Estimates from a network trained on simulations for possibly hypothetical materials (not simulated directly)

formula  space group  method  result
C6H3BrF5N  No. 2  ML-r2SCAN+rVV10 shifted to the HSE06 gap  birefringence at 589 nm 0.33
Pd2PtAl6  P4/mmm  ML-r2SCAN meta-GGA  Ranganathan–Ostoja-Starzewski anisotropy index 1.11
Si8H17ClF2N3O2P  No. 2  ML-r2SCAN + spin-orbit coupling  E_g (r2SCAN+SOC) 4.69 eV
Pt3Hf2Fe  No. 74  ML-r2SCAN meta-GGA  spin-orbit-corrected cohesive energy E_coh 6.27 eV atom⁻¹
Sb5H8O3Te  P-1  ML-r2SCAN+rVV10  m*_DOS (electrons) 1.48 m₀
Cu2PdMg3Y3  No. 189  ML-r2SCAN meta-GGA  imaginary part of the interband dielectric function at 1.5 eV 18.1
UNaCsF8  No. 82  ML-r2SCAN meta-GGA  estimated lowest direct bandgap including spin-orbit interaction 2.81 eV
CaHf2MnF12  Cmcm  ML-r2SCAN+U+rVV10  energy offset of the next same-spin conduction band 0.02 eV